# Predictions of a model fitted to DFT for materials that may not exist

RhIrNi7Fe3S12 in No. 12 / ML-r²SCAN / hyperbolic spectral bandwidth Δ(ħω): 0.000 eV
CaTi8S16 in P-3m1 / ML-r2SCAN+rVV10 / hyperbolic spectral bandwidth Δ(ħω): 0.252 eV
SbTe5 in C2/m / ML-r2SCAN+rVV10 / hyperbolic spectral bandwidth Δ(ħω): 0.007 eV
Pd6InBi in P4/mmm / ML-r²SCAN / hyperbolic spectral bandwidth Δ(ħω): 0.000 eV
Zn7Co2Sr3 in No. 166 / ML-r²SCAN / hyperbolic spectral bandwidth Δ(ħω): 0.000 eV
Y8SiSe4S3 in No. 166 / ML-r²SCAN / hyperbolic spectral bandwidth Δ(ħω): 0.005 eV
CrUB4 in No. 191 / ML-r²SCAN / hyperbolic spectral bandwidth Δ(ħω): 0.000 eV
PdW in No. 65 / ML-r²SCAN / hyperbolic spectral bandwidth Δ(ħω): 0.000 eV
GaIr2Mn4Ge in No. 115 / ML-r²SCAN / hyperbolic spectral bandwidth Δ(ħω): 0.000 eV
Ba3Tl2O6 in No. 139 / ML-r²SCAN / hyperbolic spectral bandwidth Δ(ħω): 0.091 eV
NiPdS4 in P21/c / ML-r²SCAN / hyperbolic spectral bandwidth Δ(ħω): 0.000 eV
BiInRh5 in No. 187 / ML-r²SCAN / hyperbolic spectral bandwidth Δ(ħω): 0.000 eV